Estimates for ideal, clean interfaces

compound & theory & remark & result \\
\hline
Nb(110)–Ta-terminated tungsten carbide-structured TaN(101̄2) interface & ML-r2SCAN+rVV10 & this method has passed no lab check, and failed one on pairs that react & reversible work per unit area to separate the interface into two free surfaces 4.01 J/m² \\
P63/mmc NiAs(10-11) on Pnma Nb2C(100) & ML-r2SCAN+rVV10 & - & work per unit area to separate the interface into two free surfaces 3.81 J/m² \\
Ir(001)–ZnWO₄(010) interface & ML-r2SCAN+rVV10 & this method failed a lab check: a work of adhesion's change between two substrates & reversible work per unit area to separate the interface into two free surfaces 1.13 J/m² \\
Na(110)–HfSi(111) interface & ML-r2SCAN+rVV10 & this method has passed no lab check, and failed one on pairs that react & reversible work per unit area to separate the interface into two free surfaces 1.12 J/m² \\
film of AlInAs₂(001) [zincblende (100)] on LiBr(100) & ML-r2SCAN+rVV10 & - & work per unit area to separate the interface into two free surfaces 0.25 J/m² \\
film of W₂B(101) on ZnGa₂Se₄(100) & ML-r2SCAN+rVV10 & this method failed a lab check: work of separation & work per unit area to separate the interface into two free surfaces 1.88 J/m² \\
film of MgB₂(101̄1) on cubic GaN(100) & ML-r2SCAN+rVV10 & this method failed a lab check: work of separation & work per unit area to separate the interface into two free surfaces 3.96 J/m² \\
film of Nb₂GaC(0001) on BP(111)B & ML-r2SCAN+rVV10 & this method failed a lab check: work of separation & work per unit area to separate the interface into two free surfaces 3.91 J/m² \\
film of YAg(110) on Bi(011̄2) & ML-r2SCAN+rVV10 & - & work per unit area to separate the interface into two free surfaces 1.74 J/m² \\
film of LaCuOS(001) on SrMoO₄(001) & ML-r2SCAN+rVV10 & - & work per unit area to separate the interface into two free surfaces 0.83 J/m² \\
Al(001) on ZnTiO3(0001) (ilmenite structure) & ML-r2SCAN+rVV10 & this method failed a lab check: a work of adhesion's change between two substrates & reversible work per unit area to separate the interface into two free surfaces 1.06 J/m² \\
film of c-BN(110) on MgTiO₃(101̄4) & ML-r2SCAN+rVV10 & - & work per unit area to separate the interface into two free surfaces 1.88 J/m² \\
P-3m1 Sc2C(0001) on P4/mbm V3B2(201) & ML-r2SCAN+rVV10 & - & work per unit area to separate the interface into two free surfaces 3.39 J/m² \\
film of MgAu(111) on MoSe₂(0001) & ML-r2SCAN+rVV10 & this method failed a lab check: work of separation & work per unit area to separate the interface into two free surfaces 0.67 J/m² \\
P-6m2 ZrTe(10-10) on I41/a CaMoO4(101) & ML-r2SCAN+rVV10 & this method failed a lab check: work of separation & work per unit area to separate the interface into two free surfaces 0.34 J/m² \\
V(110)–PtSi(210) interface & ML-r2SCAN+rVV10 & this method has passed no lab check, and failed one on pairs that react & reversible work per unit area to separate the interface into two free surfaces 3.86 J/m² \\
I41/amd TbVO4(100) on P-3m1 Tm2O2S(0001) & ML-r2SCAN+rVV10 & - & work per unit area to separate the interface into two free surfaces 1.16 J/m² \\
film of TiB(101) on TiB₂(0001) & ML-r2SCAN+rVV10 & - & work per unit area to separate the interface into two free surfaces 6.58 J/m² \\
film of As₂Se₃(010) on KDyS₂(101̄4) & ML-r2SCAN+rVV10 & - & work per unit area to separate the interface into two free surfaces 0.36 J/m² \\
film of Ca(111) on NbSi₂(101̄0) & ML-r2SCAN+rVV10 & - & work per unit area to separate the interface into two free surfaces 2.41 J/m² \\
I4/mmm NbGa3(101) on R-3m Pt2Te3(0001) & ML-r2SCAN+rVV10 & - & work per unit area to separate the interface into two free surfaces 1.26 J/m² \\
film of ZrN(100) on Ni₂Ge(100) & ML-r2SCAN+rVV10 & - & work per unit area to separate the interface into two free surfaces 2.59 J/m² \\
Fm-3m Cu(110) on P6/mmm ScB2(10-11) & ML-r2SCAN+rVV10 & - & work per unit area to separate the interface into two free surfaces 3.13 J/m² \\
P-3m1 Ag2F(10-10) on Pm-3m RuAl(100) & ML-r2SCAN+rVV10 & - & work per unit area to separate the interface into two free surfaces 3.06 J/m² \\